{"compound": "DyLa6", "space_group": "Pm-3m", "method": "ML-r²SCAN", "bulk over shear modulus": 1.6}
{"compound": "SrBaZnSbAs", "space_group": "Cmc21", "method": "ML-r2SCAN+rVV10", "bulk over shear modulus": 1.7}
{"compound": "Sr2Sm6Cu3IrO16", "space_group": "C2/m", "method": "ML-r²SCAN", "bulk over shear modulus": 2.4}
{"compound": "NbIn3B2", "space_group": "Cm", "method": "ML-r²SCAN", "bulk over shear modulus": 1.8}
{"compound": "NiCo3S4", "space_group": "R-3m", "method": "ML-r2SCAN+rVV10", "bulk over shear modulus": 1.6}
{"compound": "Ca5Ni2", "space_group": "R-3m", "method": "ML-r²SCAN", "bulk over shear modulus": 2.0}
{"compound": "Rb2Li14Zr3O14", "space_group": "Immm", "method": "ML-r²SCAN", "bulk over shear modulus": 1.6}
{"compound": "LaCo2As2", "space_group": "I4/mmm", "method": "ML-r²SCAN", "bulk over shear modulus": 1.8}
{"compound": "MnPd6Sb", "space_group": "C222", "method": "ML-r²SCAN", "bulk over shear modulus": 3.3}
{"compound": "Ge2H8Co2O8P2", "space_group": "P21/c", "method": "ML-r2SCAN+rVV10", "bulk over shear modulus": 1.8}
{"compound": "In4Mn6O19", "space_group": "I23", "method": "ML-r2SCAN+U", "bulk over shear modulus": 2.5}
{"compound": "Sr5Sn2Al", "space_group": "P2221", "method": "ML-r²SCAN", "bulk over shear modulus": 1.5}